Estimates from a network trained on simulations for materials that may not exist (not calculations).

| compound | space group | method | plasmonic quality −ε1/ε2 at 633 nm |
|---|---|---|---|
| orthorhombic CaRh2Ga | Pnma | ML-r²SCAN | 0.19 |
| hexagonal Ba2Zn6In3 | P-62m | ML-r²SCAN | 0.29 |
| tetragonal Se2MgCu4Zn3 | P-4m2 | ML-r²SCAN | 0.46 |
| V2PdPt | P4/mmm | ML-r²SCAN | 0.05 |
| orthorhombic Ti3AuSb | Cmcm | ML-r²SCAN | 0.02 |
| Hf2TiMgN | Cmcm | ML-r²SCAN | 0.03 |
| cubic KAg3O4 | Pm-3n | ML-r²SCAN | 0.05 |
| monoclinic La5Al2 | C2/c | ML-r²SCAN | 0.31 |
| monoclinic Ba2Pt2InSn3 | Cm | ML-r²SCAN | 0.04 |
| hexagonal Zr2Co3Mg | P6_3/mmc | ML-r²SCAN | 0.11 |
| rhombohedral Gd5NAl4 | R-3m | ML-r²SCAN | 0.04 |
| orthorhombic Pr3NdGe10Ir6 | Cmc2_1 | ML-r²SCAN | 0.00 |
| trigonal Ca3LaIn4GaRh | P312 | ML-r²SCAN | 0.22 |
| Zn2Cu2In | Cmmm | ML-r²SCAN | 0.75 |
| Ca2CuSb | P4/mmm | ML-r²SCAN | 0.05 |
| Ca2Pd4Al3P | P-4m2 | ML-r²SCAN | 0.98 |
| rhombohedral Y4RuIr2 | R-3m | ML-r²SCAN | 0.22 |
| monoclinic Ag3Ir2Ni | P2_1/m | ML-r²SCAN | 0.54 |
| orthorhombic Ca2Au2Bi | Cmmm | ML-r²SCAN | 0.22 |
| tetragonal Rh8Ga2Sb | P4/mmm | ML-r²SCAN | 0.36 |
| rhombohedral Sr2Sc2Ni4Ir2Pt | R3m | ML-r²SCAN | 0.17 |
| Rh6Pd5In | Immm | ML-r²SCAN | 0.93 |
| orthorhombic YLi2Zn10 | Fmmm | ML-r²SCAN | 0.26 |
| tetragonal CaGa15Si2Ag18PtRh | I-4m2 | ML-r²SCAN | 0.79 |
| orthorhombic Er2Ga | Pnma | ML-r²SCAN | 0.06 |
| Ba3PtSn3 | C2/m | ML-r²SCAN | 0.00 |
| Mg4Pd5Rh | P4/mmm | ML-r²SCAN | 0.66 |
| cubic Ta6Pd8Be15 | Fm-3m | ML-r²SCAN | 0.14 |
| tetragonal SrPt2SnGe | P4/nmm | ML-r²SCAN | 0.66 |
| tetragonal Sm2ScRh3 | P4/mmm | ML-r²SCAN | 0.33 |
| orthorhombic YZr2Sb | Cmcm | ML-r²SCAN | 0.01 |
| monoclinic Zr6Ni2N | C2/m | ML-r²SCAN | 0.08 |